# Surrogate-model predictions (not calculations)

compound; space group; method; result
Sb(0001) bonded to BN(0001) (layered boron nitride type); -; ML-r²SCAN+rVV10; spacing 3.60 Å
K2GeO3 (potassium metagermanate); Cmc21; ML-r2SCAN; hole density of states mass 11.7 m_e
Ca2In3 intermetallic; P21/c; ML-r2SCAN; elastic constant (C12) 27 GPa
silver vanadium chloride (AgVCl6); R-3m; ML-r2SCAN; r2SCAN gap without the coupling 0.49 eV